| Compound | Space group | Case | Functional | Remark | Result |
|---|---|---|---|---|---|
| triclinic Cs16 K2 O17 Ti4 | P-1 | - | ML-r2SCAN | - | effective hole mass 14.6 m_0 |
| rhombohedral Hf4 Si1 Sn3 Zn4 | R3m | - | ML-r2SCAN | - | incompressibility 109 GPa |
| rhombohedral As1 O3 Tl3 | R3m | - | ML-r2SCAN | - | formation energy from the elements -0.93 eV atom⁻¹ |
| HfN on Ge(111) | - | - | ML-r²SCAN with HSE06 band edges | this method failed a lab check | n-type SBH 0.62 eV |
| Ca(OH)F | P63mc | - | ML-HSE06 | - | electronic contribution to the dielectric constant 2.31 |
| (111)-oriented orthorhombic La2 N4 W1 surface | Fddd | from the bulk band edges | ML-r2SCAN | - | valence band maximum below the vacuum level 2.85 eV |
| LaNi2Pt | P-6m2 | - | ML-r2SCAN | - | formation energy from the elements -0.55 eV atom⁻¹ |
| monoclinic K1 N1 O2 | P21/c | - | ML-r2SCAN | - | electron effective mass m* 10.4 m_0 |